Rough figures, taken from calculations and perturbed at random

Calculations on a Ca_Al substitution next to a Hf_Al substitution in corundum (Al2O3) with approximate HSE06 yield a binding energy of the pair in charge state +2 of 0.45 eV.